Q: What does ML-r²SCAN+U give for CaNiPt3O8 [R-3m, No. 166] (remark: without LO-TO splitting)?
A: The highest phonon wavenumber at q = 0 (without LO–TO splitting) is 595 cm^-1.

Task: estimate the ML model of a learned potential result for amorphous S87Si8Te5.
Answer: density 2.12 g/cm³

Q: What does an ML model of a learned potential give for amorphous Si68Al21Sr11 oxide?
A: The density is 2.56 g/cm³.

Task: estimate the ML-r2SCAN result for PdPt6Al [P4/mmm, No. 123].
Answer: unscreened plasma frequency 5.45 eV

Task: estimate the ML-HSE06 + spin-orbit coupling result for the Ge0.3125Si0.6875–Al0.75In0.25P heterointerface, (001) orientation, at the in-plane lattice constant of Si0.5Ge0.5 (remark: this method failed a lab check).
Answer: conduction band discontinuity ΔEc (positive if higher in In0.25Al0.75P) 0.12 eV

Q: What does ML-r²SCAN+rVV10 give for amorphous Bi87Si13 oxide (remark: a learned potential made the glass)?
A: The Young's modulus is 45.2 GPa.

Task: estimate the ML-r²SCAN+U+rVV10 and HSE06 result for KTiCl4 [C2/c, No. 15].
Answer: total (electronic + ionic) dielectric constant 6.7

Task: estimate the ML-HSE06 result for Cs8BiSb3F20 [P21/c].
Answer: predicted VBM–CBM gap 5.13 eV

Q: What does ML-r2SCAN give for crystalline Mo3ZrN4 on amorphous ZrO2 with 7 O/nm² between them (remark: a learned potential made the glass)?
A: The unrelaxed work of separation is 3.85 J m⁻².

Task: estimate the ML-HSE06 result for SrAl2As2O7(11-23) surface [R32, No. 155] (from the bulk band edges).
Answer: E_vac − E_VBM 6.68 eV

Q: What does an ML model of a dielectric-dependent hybrid + spin-orbit coupling give for the Pb0.5Ba0.5TiO3–Pb0.5Ba0.5HfO3 heterointerface, (001) orientation, at the in-plane lattice constant of La0.5Y0.5Al0.5Lu0.5O3 (remark: this method failed a lab check)?
A: The conduction band discontinuity ΔEc (positive if higher in Ba0.5Pb0.5HfO3) is 1.08 eV.

Q: What does ML-r²SCAN+rVV10 give for amorphous P51Zr38Si11 oxide (remark: a learned potential made the glass)?
A: The Young's modulus is 69 GPa.